Learned estimates of DFT results for possibly hypothetical materials (not first-principles results).

When Hf3GePb2Cl18 in R-3, no. 148 is calculated with ML-r2SCAN and r2SCAN+rVV10, the static relative permittivity is 12.